Estimated by a model fitted to DFT

* hexagonal Co(101̄0) deposited on InP(111)B: surrogate r2SCAN+rVV10 (remark: this method failed a lab check: work of separation) interfacial work of separation 2.7 J m⁻²
* Fm-3m LaH2(110) on I-42d CuInS2(110): surrogate r2SCAN+rVV10 (remark: this method failed a lab check: work of separation) interfacial work of separation 1.87 J m⁻²
* TiW(100) [bcc (100)] deposited on AgInO₂(011̄2): surrogate r2SCAN+rVV10 (remark: this method failed a lab check: work of separation) interfacial work of separation 3.56 J m⁻²
* FeB(001) deposited on KMgF₃(110): surrogate r2SCAN+rVV10 (remark: this method failed a lab check: work of separation) interfacial work of separation 0.64 J m⁻²